Output of a DFT surrogate for possibly hypothetical materials (not simulated directly)

Calculations on an antimony substitutional on germanium in K3Ge(OH)S3·H2O (P-1, triclinic) with ML-r²SCAN with HSE06 band edges (remark: further charges may be stable) yield a transition level above valence band (0/-1) of 2.4 eV.
Calculations on a silicon substitutional on arsenic in tantalum cobalt arsenide Ta4Co5As5 (I-4, tetragonal) with ML-DFT-HSE06 (remark: further charges may be stable) yield a transition level above valence band (0/-1) of 1.0 eV.
With ML-DFT-HSE06, we obtain for a carbon substitutional on oxygen in Hf3 N2 O3 (Cm, monoclinic) (remark: further charges may be stable) a transition level above valence band (0/-1) of 1.7 eV.
Calculations on a potassium substitutional on barium in Ba1 O8 P2 Si1 (C2/m, monoclinic) with ML-r²SCAN with HSE06 band edges (remark: further charges may be stable) yield a transition level above valence band (0/-1) of 1.3 eV.
Calculations on a selenium substitutional on arsenic in As2 Ba1 Ge2 (P42mc, tetragonal) with ML-r²SCAN+rVV10 with HSE06 band edges (remark: further charges may be stable) yield a transition level above valence band (0/-1) of 0.7 eV.
With ML-DFT-HSE06, we obtain for a copper-on-fluorine antisite in sodium strontium copper fluoride NaSrCuF6 (P312, trigonal) (remark: further charges may be stable) a transition level above valence band (0/-1) of 4.2 eV.
With ML-DFT-HSE06, we obtain for C on As's site in SrAs2 (P21/c) (remark: further charges may be stable) a transition level above valence band (0/-1) of 0.5 eV.
With ML-r²SCAN with HSE06 band edges, we obtain for a nitrogen substitutional on oxygen in strontium gallium oxide Sr5Ga6O14 (P21/c, monoclinic) (remark: further charges may be stable) a transition level above valence band (0/-1) of 2.4 eV.
Calculations on Au on Ca's site in Ca2Al2O5 (Ima2) with ML-DD-RSH-CAM (remark: further charges may be stable) yield a transition level above valence band (0/-1) of 3.4 eV.
With ML-DFT-HSE06, we obtain for a copper interstitial defect in rhodium fluoride RhF3 (R-3c, rhombohedral) (remark: further charges may be stable) a transition level above valence band (0/-1) of 3.0 eV.
Calculations on As on Se's site in AlSnSe3 (P-31m) with ML-DFT-HSE06 (remark: further charges may be stable) yield a transition level above valence band (0/-1) of 0.6 eV.
With ML-DFT-HSE06, we obtain for a native nitrogen interstitial in C3H4N4 (P-1, triclinic) (remark: further charges may be stable) a transition level above valence band (0/-1) of 2.6 eV.
Calculations on Li on Mg's site in MgSiO3 (Pbca) with ML-DFT-HSE06 (remark: further charges may be stable) yield a transition level above valence band (0/-1) of 1.0 eV.
With ML-DD-RSH-CAM, we obtain for a lithium substitutional on zinc in strontium zinc nitride Sr2ZnN2 (I4/mmm, tetragonal) (remark: further charges may be stable) a transition level above valence band (0/-1) of 0.8 eV.
With ML-DD-RSH-CAM, we obtain for a rubidium-on-selenium antisite in rubidium plutonium selenide RbPuSe4 (P4/nbm, tetragonal) (remark: further charges may be stable) a transition level above valence band (0/-1) of 1.1 eV.
Calculations on the platinum vacancy in Cu1 In1 Pt2 Sn2 Ti3 (Imm2, orthorhombic) with ML-r²SCAN with HSE06 band edges (remark: further charges may be stable) yield a transition level above valence band (0/-1) of 0.6 eV.